Machine-learning estimates, not calculations

Task: estimate the surrogate HSE06 result for the Al–Ca complex (Al$_{Hf}$–Ca$_{Zr}$) in ordered Hf$_{0.5}$Zr$_{0.5}$O$_2$ (Pc) (chemically ordered alloy).
Answer: E$_{bind}$ (positive if bound) for neutral pair from neutral constituents 1.19 eV

Q: What does ML-HSE06 give for an oxygen divacancy (Va$_{O}$–Va$_{O}$) in B1 MgO (remark: shallow levels aren't counted)?
A: The (0/1+) defect level above the top of the valence band is 3.91 eV.

Task: estimate the ML-estimated r2SCAN result for migration of the vanadium interstitial in tetragonal ZrO$_2$ (P4$_2$/nmc) (q=+2).
Answer: migration barrier 2.29 eV

Q: What does ML-estimated r2SCAN give for migration of the N interstitial in 3C-SiC (F-43m) (q=-1)?
A: The migration barrier is 2.31 eV.

Task: estimate the ML-HSE06 result for the As–Ti complex (As$_{O}$–Ti$_{Al}$) in α-Al$_2$O$_3$.
Answer: E$_{bind}$ (positive if bound) for Fermi energy at the conduction band edge -0.11 eV

Task: estimate the ML-estimated HSE06 result for Ga on O's site next to Zn on Si's site in Si2N2O (Cmc21).
Answer: E$_{bind}$ (positive if bound) for (Ga$_{O}$–Zn$_{Si}$) (q = -1) formed from Ga$_{O}$ (q = +1) + Zn$_{Si}$ (q = -2) 2.69 eV

Task: estimate the estimated HSE06 result for As on Ge's site next to Zn on Ge's site in diamond-cubic Ge (Fd-3m).
Answer: E$_{bind}$ (positive if bound) for neutral pair from neutral constituents 1.62 eV

Task: estimate the ML-HSE06 result for Sn on Al's site next to Te on N's site in wurtzite AlN (P63mc) (remark: shallow levels aren't counted).
Answer: (2+/3+) defect level above the top of the valence band 0.05 eV

Task: estimate the surrogate HSE06 result for interstitial C next to interstitial Si in diamond cubic Si (Fd-3m) (remark: shallow levels aren't counted).
Answer: (0/1+) defect level above the top of the valence band 0.57 eV

Task: estimate the ML-HSE06 result for the As–Y complex (As$_{O}$–Y$_{Si}$) in alpha-quartz SiO$_2$ (remark: shallow levels aren't counted).
Answer: (3+/4+) defect level above the top of the valence band 0.47 eV

Q: What does ML-HSE06 give for the Al–C complex (Al$_{Ge}$–C$_{O}$) in rutile GeO$_2$ (P4$_2$/mnm) (remark: shallow levels aren't counted)?
A: The (2-/1-) defect level above the top of the valence band is 2.98 eV.

Task: estimate the ML-HSE06 result for the As–C complex (As$_{O}$–C$_{i}$) in zircon-type HfSiO$_4$ (remark: shallow levels aren't counted).
Answer: (0/1+) defect level above the top of the valence band 3.82 eV

Task: estimate the ML-estimated HSE06 result for the vacancy–Ni complex (Va$_{C}$–Ni$_{i}$) in C (Fd-3m) (remark: shallow levels aren't counted).
Answer: (2-/1-) defect level above the top of the valence band 4.8 eV

Q: What does ML-HSE06 give for the Ag–Li complex (Ag$_{Hf}$–Li$_{i}$) in baddeleyite-type HfO$_2$ (remark: shallow levels aren't counted)?
A: The (1-/0) defect level above the top of the valence band is 1.42 eV.

Q: What does estimated HSE06 give for the As–Ga complex (As$_{In}$–Ga$_{P}$) in ZB InP?
A: The E$_{bind}$ (positive if bound) for (As$_{In}$–Ga$_{P}$) (q = +1) formed from As$_{In}$ (q = +1) + Ga$_{P}$ (q = 0) is 1.45 eV.

Q: What does ML-predicted r2SCAN give for migration of the Sc interstitial in β-Si$_3$N$_4$ (P6$_3$/m) (q=+3)?
A: The migration barrier is 0.3 eV.

Task: estimate the ML-estimated HSE06 result for C on Zn's site next to In on Zn's site in zinc-blende ZnS (F-43m).
Answer: E$_{bind}$ (positive if bound) for (C$_{Zn}$–In$_{Zn}$) (q = +1) formed from C$_{Zn}$ (q = 0) + In$_{Zn}$ (q = +1) 0.45 eV

Task: estimate the ML-HSE06 result for the Y–vacancy complex (Y$_{Be}$–Va$_{Be}$) in wurtzite BeO (P6$_3$mc).
Answer: E$_{bind}$ (positive if bound) for (Y$_{Be}$–Va$_{Be}$) (q = +1) formed from Y$_{Be}$ (q = +1) + Va$_{Be}$ (q = 0) 1.58 eV

Q: What does ML-predicted r2SCAN give for migration of the Pt interstitial in orthorhombic YF$_3$ (Pnma) (q=0)?
A: The migration barrier is 1.03 eV.

Q: What does ML-predicted HSE06 give for migration of the La interstitial in rhombohedral YOF (R-3m) (q=+3)?
A: The migration barrier is 2.45 eV.

Task: estimate the ML-HSE06 result for the P–Ru complex (P$_{Ge}$–Ru$_{Ge}$) in zinc blende Si$_{0.5}$Ge$_{0.5}$ (chemically ordered alloy) (remark: shallow levels aren't counted).
Answer: (1-/0) defect level above the top of the valence band 1.07 eV

Q: What does ML-predicted HSE06 give for the S–K complex (S$_{As}$–K$_{i}$) in zinc blende GaAs (F-43m)?
A: The E$_{bind}$ (positive if bound) for Fermi energy at the valence band edge is -0.36 eV.

Q: What does estimated HSE06 give for the Be–Cl complex (Be$_{Ga}$–Cl$_{N}$) in wurtzite GaN?
A: The E$_{bind}$ (positive if bound) for neutral pair from neutral constituents is 4.48 eV.

Task: estimate the ML-HSE06 result for the Cl–Li complex (Cl$_{O}$–Li$_{Ga}$) in monoclinic Ga$_2$O$_3$.
Answer: E$_{bind}$ (positive if bound) for Fermi energy at the conduction band edge 1.67 eV

Q: What does ML-predicted HSE06 give for the Cd–La complex (Cd$_{Ti}$–La$_{Sr}$) in tetragonal SrTiO$_3$ (I4/mcm) (remark: shallow levels aren't counted)?
A: The (1-/1+) defect level above the top of the valence band is 0.77 eV.

Q: What does surrogate HSE06 give for the La–F complex (La$_{In}$–F$_{i}$) in bixbyite In$_2$O$_3$ (Ia-3)?
A: The E$_{bind}$ (positive if bound) for Fermi energy at the conduction band edge is 0.56 eV.

Q: What does ML-HSE06 give for the Ga–K complex (Ga$_{B}$–K$_{B}$) in cubic BAs?
A: The E$_{bind}$ (positive if bound) for Fermi energy at the valence band edge is 0.35 eV.

Task: estimate the estimated HSE06 result for Zr on Ti's site next to interstitial H in rutile TiO2 (P42/mnm).
Answer: E$_{bind}$ (positive if bound) for (Zr$_{Ti}$–H$_{i}$) (q = +1) formed from Zr$_{Ti}$ (q = 0) + H$_{i}$ (q = +1) -0.08 eV

Task: estimate the ML-estimated HSE06 result for the Al–Mo complex (Al$_{Zn}$–Mo$_{Zn}$) in zincite (ZnO) (remark: shallow levels aren't counted).
Answer: (2+/3+) defect level above the top of the valence band 1.4 eV